Estimated by a model fitted to DFT

{"compound": "interface between scandium(0001) and tungsten carbide-type tantalum nitride (10−10)", "method": "ML-estimated r2SCAN+rVV10", "remark": "this method has passed no lab check, and failed one on pairs that react", "work of separation [J/m²]": 3.92}
{"compound": "Pmmm potassium aurate (010) deposited on F-43m titanium nickel tin (110)", "method": "ML-estimated r2SCAN+rVV10", "work of separation [J/m²]": 0.35}
{"compound": "P6_3/mmc cobalt(10-10) deposited on I4_122 cadmium diarsenide (100)", "method": "ML-estimated r2SCAN+rVV10", "remark": "this method failed a lab check: work of separation", "work of separation [J/m²]": 1.97}
{"compound": "Fm-3m erbium antimonide (100) deposited on Pm-3m Ti3AlC(100)", "method": "ML-estimated r2SCAN+rVV10", "work of separation [J/m²]": 2.97}
{"compound": "P2_1/m vanadium pentoxide (001) deposited on P6/mmm lithium nitride (10-10)", "method": "ML-estimated r2SCAN+rVV10", "work of separation [J/m²]": 1.36}
{"compound": "Cmcm NbB(111) on P4/mmm CuAu(101)", "method": "ML-estimated r2SCAN+rVV10", "work of separation [J/m²]": 3.18}
{"compound": "I4/mcm Fe2B(101) on P-3m1 ZrS2(0001)", "method": "ML-estimated r2SCAN+rVV10", "remark": "this method failed a lab check: work of separation", "work of separation [J/m²]": 1.18}
{"compound": "Pm-3m TbZn(100) on F-43m BeSe(110)", "method": "ML-estimated r2SCAN+rVV10", "remark": "this method failed a lab check: work of separation", "work of separation [J/m²]": 1.54}
{"compound": "P6_3/mcm Hf5Si3(10-11) deposited on Pnma antimony selenide (101)", "method": "ML-estimated r2SCAN+rVV10", "remark": "this method failed a lab check: work of separation", "work of separation [J/m²]": 2.29}
{"compound": "C2/m Al2O3(100) on Fddd RuAl2(001)", "method": "ML-estimated r2SCAN+rVV10", "work of separation [J/m²]": 0.4}
{"compound": "P42/mnm RuO2(101) on P63/mmc Ta2AlC(0001)", "method": "ML-estimated r2SCAN+rVV10", "work of separation [J/m²]": 5.32}
{"compound": "P6/mmm aluminum diboride (10-12) deposited on P2_1/c Co2Al9(001)", "method": "ML-estimated r2SCAN+rVV10", "work of separation [J/m²]": 3.4}
{"compound": "Fm-3m Pb(100) on Fd-3m Gd2Ti2O7(100)", "method": "ML-estimated r2SCAN+rVV10", "remark": "this method failed a lab check: work of separation", "work of separation [J/m²]": 0.55}
{"compound": "Fm-3m Co2MnSn(111) deposited on Pm-3m ruthenium aluminide (110)", "method": "ML-estimated r2SCAN+rVV10", "work of separation [J/m²]": 4.23}
{"compound": "interface between Pt3Sn(111) and cuprous oxide (111)", "method": "ML-estimated r2SCAN+rVV10", "remark": "this method failed a lab check: a work of adhesion's change between two substrates", "work of separation [J/m²]": 2.27}
{"compound": "I41md TaP(101) on P42/mnm RuO2(110)", "method": "ML-estimated r2SCAN+rVV10", "work of separation [J/m²]": 2.88}
{"compound": "Cmcm scandium monogermanide (010) deposited on I4/mcm ditantalum silicide (101)", "method": "ML-estimated r2SCAN+rVV10", "work of separation [J/m²]": 2.93}
{"compound": "P2_12_12_1 barium metasilicate (001) deposited on Amm2 potassium niobate (100)", "method": "ML-estimated r2SCAN+rVV10", "work of separation [J/m²]": 0.64}
{"compound": "Pm-3m TiRu(111) on P6/mmm ScB2(10-11)", "method": "ML-estimated r2SCAN+rVV10", "work of separation [J/m²]": 3.63}
{"compound": "Pnnm tetraindium triselenide (010) deposited on Fm-3m hafnium oxide (111)", "method": "ML-estimated r2SCAN+rVV10", "work of separation [J/m²]": 0.24}
{"compound": "Pm-3m MgPd(110) deposited on Im-3m cesium(100)", "method": "ML-estimated r2SCAN+rVV10", "work of separation [J/m²]": 0.79}
{"compound": "interface between potassium(110) and lanthanum phosphate (001)", "method": "ML-estimated r2SCAN+rVV10", "remark": "this method failed a lab check: a work of adhesion's change between two substrates", "work of separation [J/m²]": 0.61}
{"compound": "Pm-3m LiTl(110) deposited on P2_1/c arsenic trisulfide (010)", "method": "ML-estimated r2SCAN+rVV10", "remark": "this method failed a lab check: work of separation", "work of separation [J/m²]": 0.68}
{"compound": "Pbam Ru5Si3(010) on P4/nmm CuMnAs(001)", "method": "ML-estimated r2SCAN+rVV10", "work of separation [J/m²]": 3.68}